Crystal & Symmetry & System & Theory & Remark & Result \\
\hline
SrLa4Au5 & P4/mmm & - & ML-r²SCAN & - & shear modulus 21 GPa \\
Ge(CN2)2 & Pn-3m & (100) surface, from the bulk band edges & ML-r²SCAN & - & ionization energy 7.7 eV \\
I4/mmm TiH2(101) on Fm-3m ThSe(100) & - & - & ML-r²SCAN+rVV10 & this method failed a lab check & work of separation 1.3 J/m² \\
Ac1 Br6 Mg1 Rb1 & P-31c & - & ML-HSE06 & - & predicted band gap 5.6 eV \\
Re3Cr electrode on ZrO2 & - & - & ML-r²SCAN & a learned potential made the glass; this method failed a lab check & effective work function 4.2 eV \\
InP/In0.5625Al0.25Ga0.1875As heterojunction, strained to In0.375Al0.625As (001) & - & - & ML-HSE06 with spin–orbit coupling & this method failed a lab check & hole barrier from the first layer into the second -0.3 eV \\
Cu & Fm-3m & dilute Pt solute & ML-r²SCAN & - & heat of solution from its element -0.6 eV \\
Li1 Na1 S4 Y2 & P-1 & - & ML-r²SCAN & - & predicted band gap 2.5 eV \\
CuGaTe2 (103) grown on tetragonal HfO2 (100), fit 2 & - & - & ML-r²SCAN+rVV10 with HSE06 band edges & - & valence offset (film less substrate) 3.7 eV \\
Sr0.5Pb0.5SnO3/LaScO3 on SrTiO3(001) & - & - & an ML model of a dielectric-dependent hybrid with spin–orbit coupling & this method failed a lab check & hole barrier from the first layer into the second 0.6 eV \\
Mo5Si3 on SiGe(110) & - & - & ML-r²SCAN & - & interface energy 1.5 J/m² \\
Lu2 Te1 & P6_3/mmc & - & ML-r²SCAN & - & bulk modulus 62 GPa \\
Al4 C2 S1 Se1 & I-4 & fluorine dopant on a sulfur site & an ML model of the study of a defect (r²SCAN, against HSE06's band edges, with one trapped carrier's self-interaction removed) & further charges may be stable & defect's formation energy in mid-gap, under the growth that favours it 0.9 eV \\
As3 Hf3 Hg1 Re2 & Pmmm & - & ML-r²SCAN & - & plasma energy in r2SCAN 3.3 eV \\
C7H4FeS2O6 & I4mm & - & ML-r²SCAN+rVV10 & - & energy of formation -0.5 eV/atom \\
Ga8 Ti4 Y1 & I4/mmm & pair of Ga_Ti and Ti_Ga antisite defects, charge: 0 & ML-r²SCAN & - & energy to exchange two nearby atoms 1.6 eV \\
AlP (110) with a SnO2 (101) overlayer & - & - & ML-r²SCAN+rVV10 & this method failed a lab check & work of separation 1.9 J/m² \\
Ca3Sc2Fe3Au5 & I-4m2 & - & ML-r²SCAN & - & plasma frequency 2.4 eV \\
Cs2NaFeF6 & Fm-3m & (100) surface & ML-r²SCAN+U & - & surface energy 0.4 J/m2 \\
Hg0.0625Mg0.9375S0.75Te0.25/AlAsSb (Sb content 56.25%) heterojunction, strained to GaSb (001) & - & - & ML-HSE06 with spin–orbit coupling & this method failed a lab check & hole barrier from the first layer into the second -1.3 eV \\
crystalline Ir3W electrode on HfO2 & - & - & ML-r²SCAN & a learned potential made the glass & unrelaxed work of separation 2.3 J/m² \\
FeCo3B4 & Imm2 & (015) surface & ML-r²SCAN & - & work function 5.0 eV \\
GaAs/In0.375Al0.625P0.75Sb0.25 on GaAs0.4375P0.5625(001) & - & - & ML-HSE06 with spin–orbit coupling & this method failed a lab check & hole barrier from the first layer into the second 0.0 eV \\
AlGaP (Al content 81.25%)/AlAsP (P content 18.75%) heterojunction, strained to GaAs (001) & - & - & ML-HSE06 with spin–orbit coupling & this method failed a lab check & electron barrier from the first layer into the second 0.3 eV \\